- amorphous As-Te-Si-Ge (33 at.% Te, 20 at.% Si and 12 at.% Ge, balance As): ML-HSE06 (remark: a learned potential made the glass) estimated gap without tail states 1.55 eV
- amorphous magnesium aluminum silicon oxide (Mg$_{0.7}$Al$_{0.15}$Si$_{0.15}$O$_{1.225}$): ML-r²SCAN (remark: a learned potential made the glass) estimated gap with tail states 3.73 eV
- amorphous As57S43: ML-HSE06 (remark: a learned potential made the glass) estimated gap without tail states 2.28 eV
- amorphous Ta58Sb42 oxide: ML-HSE06 (remark: a learned potential made the glass) estimated gap with tail states 4.26 eV
- amorphous Te-Ga-Ge (12 at.% Ga and 10 at.% Ge, balance Te): ML-HSE06 (remark: a learned potential made the glass) estimated gap without tail states 1.25 eV
- amorphous S-As (31 at.% As, balance S): ML-HSE06 (remark: a learned potential made the glass) estimated gap without tail states 2.78 eV
- amorphous Mg67Si33 oxynitride with 9% N: ML-r²SCAN (remark: a learned potential made the glass) estimated gap with tail states 3.41 eV
- amorphous Te-Ga-Sb-Si (34 at.% Ga, 13 at.% Sb and 9 at.% Si, balance Te): ML-HSE06 (remark: a learned potential made the glass) estimated gap without tail states 1.69 eV
- amorphous Ge16Te43Se41: ML-r2SCAN+D3 (remark: a learned potential made the glass) estimated gap without tail states 1.22 eV
- amorphous aluminum silicon tantalum strontium oxide (Al$_{0.44}$Si$_{0.21}$Ta$_{0.2}$Sr$_{0.15}$O$_{1.73}$): ML-HSE06 (remark: a learned potential made the glass) estimated gap with tail states 5.23 eV
- amorphous Ta-doped SiO2 (10 cation % Ta): ML-r²SCAN (remark: a learned potential made the glass) estimated gap with tail states 4.66 eV
- amorphous Se-As-Sb (18 at.% As and 18 at.% Sb, balance Se): ML-r2SCAN+D3 (remark: a learned potential made the glass) estimated gap without tail states 1.42 eV
- amorphous Si-Te (29 at.% Te, balance Si): ML-HSE06 (remark: a learned potential made the glass) estimated gap without tail states 1.70 eV
- amorphous silicon yttrium scandium oxide (Si$_{0.48}$Y$_{0.44}$Sc$_{0.08}$O$_{1.74}$): ML-r²SCAN (remark: a learned potential made the glass) estimated gap with tail states 4.61 eV
- amorphous Se-As-Te-S (14 at.% As, 7 at.% Te and 7 at.% S, balance Se): ML-HSE06 (remark: a learned potential made the glass) estimated gap without tail states 2.03 eV
- amorphous magnesium aluminum tantalum oxide (Mg$_{0.42}$Al$_{0.34}$Ta$_{0.24}$O$_{1.53}$): ML-r²SCAN (remark: a learned potential made the glass) estimated gap with tail states 4.00 eV
- amorphous SiLaSrON (22.2 at.% Si, 15.1 at.% La, 2.4 at.% Sr, 42.2 at.% O and 18.1 at.% N): ML-r²SCAN (remark: a learned potential made the glass) estimated gap with tail states 3.27 eV
- amorphous SiTaAlON (21.5 at.% Si, 11.5 at.% Ta, 2.9 at.% Al, 40.4 at.% O and 23.7 at.% N): ML-HSE06 (remark: a learned potential made the glass) estimated gap with tail states 3.34 eV
- amorphous silicon magnesium yttrium oxide (Si$_{0.52}$Mg$_{0.35}$Y$_{0.13}$O$_{1.585}$): ML-r²SCAN (remark: a learned potential made the glass) estimated gap with tail states 4.47 eV
- amorphous strontium silicon oxide (Sr$_{0.63}$Si$_{0.37}$O$_{1.37}$): ML-r²SCAN (remark: a learned potential made the glass) estimated gap with tail states 3.91 eV
- amorphous YSrTaON (21.5 at.% Y, 15 at.% Sr, 6.4 at.% Ta, 44.5 at.% O and 12.6 at.% N): ML-r²SCAN (remark: a learned potential made the glass) estimated gap with tail states 2.83 eV
- amorphous germanium scandium strontium oxide (Ge$_{0.72}$Sc$_{0.23}$Sr$_{0.05}$O$_{1.835}$): ML-r²SCAN (remark: a learned potential made the glass) estimated gap with tail states 3.69 eV
- amorphous S-Ge-Si-Se (25 at.% Ge, 25 at.% Si and 22 at.% Se, balance S): ML-r2SCAN+D3 (remark: a learned potential made the glass) estimated gap without tail states 1.77 eV
- amorphous silicon magnesium aluminum oxide (Si$_{0.61}$Mg$_{0.2}$Al$_{0.19}$O$_{1.705}$): ML-r²SCAN (remark: a learned potential made the glass) estimated gap with tail states 4.46 eV
- amorphous scandium tantalum silicon oxide (Sc$_{0.64}$Ta$_{0.23}$Si$_{0.13}$O$_{1.795}$): ML-HSE06 (remark: a learned potential made the glass) estimated gap with tail states 5.08 eV
- amorphous Ta74Sr26 oxide: ML-r²SCAN (remark: a learned potential made the glass) estimated gap with tail states 3.77 eV
- amorphous Mg54Al37Ti9 oxide: ML-r²SCAN (remark: a learned potential made the glass) estimated gap with tail states 3.45 eV
- amorphous Sb97La3 oxide: ML-HSE06 (remark: a learned potential made the glass) estimated gap with tail states 3.42 eV
- amorphous Se-S (31 at.% S, balance Se): ML-r2SCAN+D3 (remark: a learned potential made the glass) estimated gap without tail states 1.85 eV
- amorphous silicon scandium yttrium oxide (Si$_{0.84}$Sc$_{0.11}$Y$_{0.05}$O$_{1.92}$): ML-r²SCAN (remark: a learned potential made the glass) estimated gap with tail states 4.69 eV
- amorphous Al55Sc36Si9 oxide: ML-r²SCAN (remark: a learned potential made the glass) estimated gap with tail states 4.20 eV
- amorphous Se-Sb-Si (15 at.% Sb and 6 at.% Si, balance Se): ML-r2SCAN+D3 (remark: a learned potential made the glass) estimated gap without tail states 1.30 eV